Output of a DFT surrogate (not first-principles results)

With ML-r2SCAN+rVV10 with HSE06 band edges, we obtain for P63/m Ba4Ta2O9(10-10) on Cc Cu2SiS3(010), fit 2 a conduction band offset Ec(Ba4Ta2O9) − Ec(Cu2SiS3) of 2.4 eV.
Calculations on the MoS2(0001) (P63/mmc)/PtGeSe(100) (Pca21) interface, coincidence cell 3 with ML-r2SCAN+rVV10 with HSE06 band edges yield a conduction band offset Ec(MoS2) − Ec(PtGeSe) of 0.5 eV.
With ML-r2SCAN+rVV10 with HSE06 band edges, we obtain for Fm-3m NaCl(100) on Pm-3m BaSnO3(100), fit 3 a conduction band offset Ec(NaCl) − Ec(BaSnO3) of 3.7 eV.
Calculations on the CdZnTe2(100) (P-4m2) [zincblende (110)]/Si(100) (Fd-3m) interface with ML-r2SCAN+rVV10 with HSE06 band edges yield a conduction band offset Ec(CdZnTe2) − Ec(Si) of 0.0 eV.
Calculations on the KLaO2(0001) (R-3m)/ZrOS(110) (P213) interface with ML-r2SCAN+rVV10 with HSE06 band edges yield a conduction band offset Ec(KLaO2) − Ec(ZrOS) of 4.1 eV.
With ML-r2SCAN+rVV10 with HSE06 band edges, we obtain for C2/m In2Ge2O7(010) on F-43m BeS(111)B a conduction band offset Ec(In2Ge2O7) − Ec(BeS) of -2.3 eV.
With ML-r2SCAN+rVV10 with HSE06 band edges, we obtain for the ScF3(110) (Pm-3m)/NdRhO3(001) (Pnma) interface (remark: 4f levels left out) a conduction band offset Ec(ScF3) − Ec(NdRhO3) of 2.1 eV.
Calculations on the InBr(010) (Cmcm)/InSb(100) (F-43m) interface with ML-r2SCAN+rVV10 with HSE06 band edges yield a conduction band offset Ec(InBr) − Ec(InSb) of 0.7 eV.
Calculations on the NaF(100) (Fm-3m)/TiO2(101) (I41/amd) interface with ML-r2SCAN+rVV10 with HSE06 band edges yield a conduction band offset Ec(NaF) − Ec(TiO2) of 3.6 eV.
With ML-r2SCAN+rVV10 with HSE06 band edges, we obtain for Fd-3m La2Zr2O7(110) on P21/m TiS3(10-1) a conduction band offset Ec(La2Zr2O7) − Ec(TiS3) of 2.8 eV.
With ML-r2SCAN+rVV10 with HSE06 band edges, we obtain for the CdSe(100) (F-43m)/CaAgAs(0001) (P-62m) interface, coincidence cell 2 a conduction band offset Ec(CdSe) − Ec(CaAgAs) of -0.4 eV.
With ML-r2SCAN+rVV10 with HSE06 band edges, we obtain for the Ge(111) (Fd-3m)/Bi12SiO20(100) (I23) interface a conduction band offset Ec(Ge) − Ec(Bi12SiO20) of -0.2 eV.
With ML-r2SCAN+rVV10 with HSE06 band edges, we obtain for the MgTe2O5(110) (Pbcn)/KInTe2(100) (I4/mcm) interface a conduction band offset Ec(MgTe2O5) − Ec(KInTe2) of 0.9 eV.
With ML-r2SCAN+rVV10 with HSE06 band edges, we obtain for the Bi2Se3(0001) (R-3m)/CdS(110) (F-43m) interface, coincidence cell 2 a conduction band offset Ec(Bi2Se3) − Ec(CdS) of -1.4 eV.
Calculations on the BaWO4(101) (I41/a)/Rb2SnCl6(100) (Fm-3m) interface with ML-r2SCAN+rVV10 with HSE06 band edges yield a conduction band offset Ec(BaWO4) − Ec(Rb2SnCl6) of 2.5 eV.
Calculations on Pa-3 FeS2(100) on P-4m2 CdZnTe2(100) [zincblende (110)], fit 2 with ML-r2SCAN+rVV10 with HSE06 band edges yield a conduction band offset Ec(FeS2) − Ec(CdZnTe2) of -0.1 eV.